Machine-learning estimates, not calculations

## monoclinic ZrO2 [P21/c], B on Zr's site next to B on Zr's site
ML-hybrid DFT (HSE06) results
E_bind for (B_Zr–B_Zr) (q = +2) from B_Zr (q = +1) + B_Zr (q = +1) (positive if bound): 2.09 eV

## HfO2 [P21/c], Ag diffusing interstitially, monoclinic, q=0
estimated DFT (r2SCAN) results
migration barrier: 2.07 eV